Crystal, Space group, Functional, Remark, Result
ML HfSe2 in contact with TiS2, -, ML-r2SCAN+rVV10, -, unrelaxed work of adhesion 0.24 J m-2
Dy2(C2Sr4)3·6H2O, P-1, ML-r2SCAN+rVV10, -, effective mass of holes 4.2 m_e
Ta3MoCr8 intermetallic, P3m1, ML-r2SCAN, -, predicted bandgap energy 0.00 eV
potassium thallium chloride K7TlCl8, R-3m, ML-r2SCAN+rVV10, -, predicted bandgap energy 4.52 eV
β-Ga2O3/β-AlIn0.25Ga0.75O3 on β-Al1.5Ga0.5O3(−201), -, an ML model of a dielectric-dependent hybrid + SOC, this method failed a lab check, valence-band offset (β-Ga2O3 minus β-AlIn0.25Ga0.75O3) -0.01 eV
Sc2Pt/GaN (0001) stack, -, ML-r2SCAN with HSE06 band edges, this method failed a lab check, E_c − E_F at the interface 0.73 eV
(20-1) NaSrMgGeN3 surface, C2/m, ML-r2SCAN, -, VBM depth below vacuum 3.00 eV
"GaP (100) (F-43m)/Ru (0001) (P63/mmc) interface, fit 2", -, ML-r2SCAN+rVV10, this method failed a lab check, work per unit area to separate the interface into two free surfaces 3.43 J m-2